Learned estimates of DFT results for materials that may not exist (not calculations).

We ran ML-r2SCAN meta-GGA on the (0 1 0) Ba<sub>2</sub>Sr<sub>3</sub>Zn<sub>10</sub>As<sub>10</sub> surface in P-1, no. 2 and found that its ionization potential is 3.8 eV.

We ran ML-r2SCAN meta-GGA on the (1 0 2) Ca<sub>2</sub>CdZnSe<sub>4</sub> surface in I-42m, no. 121 and found that its ionization potential is 5.5 eV.

When the (102) surface of Ag2HgZnCl4 in I-42m is calculated with ML-r2SCAN meta-GGA, the ionization potential is 6.3 eV.

We ran ML-r2SCAN meta-GGA on the (010) surface of Cs2KPaF8 in Pc and found that its ionization potential is 7.5 eV.

When the (0001) SrBi<sub>2</sub>Se<sub>4</sub> surface in R-3m, no. 166 is calculated with ML-r²SCAN+rVV10, the ionization potential is 6.3 eV.

When the (001) surface of NaAlH4 in I41/a is calculated with ML-r2SCAN meta-GGA, the ionization potential is 6.7 eV.

When the (0001) Li<sub>7</sub>NbO<sub>6</sub> surface in P-3m1, no. 164 is calculated with ML-r2SCAN meta-GGA, the ionization potential is 4.3 eV.

We ran ML-r2SCAN meta-GGA on the (1 1 1) SiN surface in Pbca, no. 61 and found that its ionization potential is 5.7 eV.

When the (0 1 0) Bi<sub>3</sub>SbS<sub>6</sub> surface in Pc, no. 7 is calculated with ML-r²SCAN+rVV10, the ionization potential is 5.7 eV.

We ran ML-r2SCAN meta-GGA on the (210) surface of Ca2LaPaO6 in Fm-3m and found that its ionization potential is 4.6 eV.

We ran ML-r2SCAN meta-GGA on the (2 0 1) Na<sub>5</sub>RhO<sub>4</sub> surface in C2/m, no. 12 and found that its ionization potential is 2.1 eV.

When the (1 0 0) BiMgSiS<sub>4</sub> surface in P4/nnc, no. 126 is calculated with ML-r2SCAN meta-GGA, the ionization potential is 6.4 eV.

We ran ML-r2SCAN meta-GGA on the (11-20) LuAgO<sub>2</sub> surface in R-3m, no. 166 and found that its ionization potential is 4.9 eV.

We ran ML-r2SCAN meta-GGA on the (0 1 0) ZnCN<sub>2</sub> surface in Pmc2<sub>1</sub>, no. 26 and found that its ionization potential is 5.9 eV.

We ran ML-r2SCAN meta-GGA on the (2 2 1) GaB<sub>15</sub>As<sub>8</sub>P<sub>8</sub> surface in C2, no. 5 and found that its ionization potential is 5.3 eV.

When the (0001) surface of BaReBr6 in P-31c is calculated with ML-r²SCAN+rVV10, the ionization potential is 6.7 eV.